Compound & Space group & System & Functional & Remark & Result \\
\hline
VNi2Ga/AlN(000-1) Schottky junction & - & - & ML-r2SCAN with HSE06 band edges & this method failed a lab check & electron injection barrier 2.75 eV \\
Cu4Fe2O5 & Pc & - & ML-r2SCAN & - & E_f -0.96 eV per atom \\
tetragonal CdGeAs2(100)/orthorhombic Cs2S3(010) stack, coincidence cell 2 & - & - & ML-r2SCAN+rVV10 & this method failed a lab check & interface separation energy 0.46 J/m2 \\
Sr3La3Bi8Pd8 & F-43m & (110) slab & ML-r2SCAN+rVV10 & - & surface energy per unit area 0.92 J/m2 \\
ScPdSb & F-43m & Li_i & ML-r2SCAN with HSE06 band edges & further charges may be stable & (+/0) level relative to the valence band maximum 0.38 eV \\
ZrSi/Ge(111) Schottky junction & - & - & ML-r2SCAN & - & interfacial energy γ 0.59 J/m2 \\
GaAs/In0.125Ga0.875As0.6875Sb0.3125 heterojunction (substrate: GaAs(110)) & - & - & ML-HSE06 with spin–orbit coupling & this method failed a lab check & valence band offset of GaAs with respect to In0.125Ga0.875As0.6875Sb0.3125 -0.56 eV \\
amorphous Si32.3Mg2.4O62N3.3 & - & - & ML-HSE06 & a learned potential made the glass & estimated Eg including tail states 5.37 eV \\
IrZn on amorphous HfO2 with 2 O/nm² between them & - & - & ML-r2SCAN & a learned potential made the glass & W_sep (unrelaxed) 2.27 J/m2 \\
BaLaB12 & Fm-3m & (331) surface & ML-r2SCAN & - & surface energy per unit area 2.10 J/m2 \\
CuZnScO3 & R3m & (0001) slab & ML-r2SCAN+rVV10 & - & ionization potential (IP) 4.84 eV \\
Na2Sr3I8 & C2/m & - & ML-HSE06 & without LO-TO splitting & top zone-centre optical mode 158 cm-1 \\
Zn0.6875Cd0.3125Se/MgS0.3125Se0.6875 heterojunction (substrate: InP(001)) & - & - & ML-HSE06 with spin–orbit coupling & this method failed a lab check & valence band offset of Zn0.6875Cd0.3125Se with respect to MgS0.3125Se0.6875 1.01 eV \\
PbSnO3/Na0.5Ag0.5SbO3 heterojunction (substrate: BaTiO3(001)) & - & - & an ML model of a dielectric-dependent hybrid with spin–orbit coupling & this method failed a lab check & conduction band offset of Na0.5Ag0.5SbO3 with respect to PbSnO3 -1.73 eV \\
C13H9N3O6S4 & P-1 & neutral O vacancy, O-rich & ML-HSE06 & - & formation enthalpy 1.64 eV \\
NpZn3As3 & R-3 & - & ML-r2SCAN & - & me* 0.43 m_0 \\